Surrogate-model predictions

| compound | space group | case | method | remark | result |
|---|---|---|---|---|---|
| α-Al2O3 | - | nearest-neighbour pair of the Zn_Al substitutional defect and an extra F atom between lattice sites | ML-HSE06 | - | complex binding energy, Zn_Al(0) + F_i(+1) → Zn_Al–F_i(+1) 0.46 eV |
| cubic diamond (carbon) | - | Sn substitutional neighboring a vanadium substitutional | estimated HSE06 | - | binding energy ((Sn<sub>C</sub>–vanadium<sub>C</sub>)<sup>•</sup> formed from Sn<sub>C</sub><sup>×</sup> + vanadium<sub>C</sub><sup>•</sup>, isolated defects minus complex) 0.08 eV |
| CoSi2 | Fm-3m | Zr_Si-V_Si pair, fluorite-type | ML-predicted r2SCAN | - | migration barrier 2.21 eV |
| zinc-blende SiGe | - | C at a site normally held by Si with Cu at an interstitial site as its nearest neighbour, an ordered alloy | estimated HSE06 | - | binding energy, neutral complex from neutral partners 0.44 eV |
| wurtzite GaN | - | one S atom in place of a host N atom immediately neighbouring a vacancy left by a missing N atom | ML-HSE06 | shallow levels aren't counted | transition level below conduction band (+1/0) 0.63 eV |
| monoclinic ZrO2 | - | nearest-neighbour configuration of Zn on the Zr sublattice and one Se atom in place of a host O atom | ML-predicted HSE06 | shallow levels aren't counted | transition level above valence band (+5/+4) 0.2 eV |
| rutile SnO2 | - | C on the O sublattice immediately neighbouring a single Mn interstitial | ML-estimated HSE06 | shallow levels aren't counted | transition level below conduction band (+4/+3) 1.67 eV |
| orthorhombic Si2N2O | - | Cl on N's site next to Ti on Si's site | estimated HSE06 | shallow levels aren't counted | transition level above valence band (+2/+1) 2.72 eV |